Machine-learning estimates for known or invented materials.

formula & symmetry & case & theory & result \\
\hline
KHTiF6 & P1, triclinic & - & ML-r²SCAN shifted to the HSE06 gap & energy at which direct absorption first reaches 10 per micrometre 7.09 eV \\
Zr2N & P42/mnm, tetragonal & neutral N vacancy, nitrogen-rich environment & ML-r²SCAN & E_f (unrelaxed) 4.51 eV \\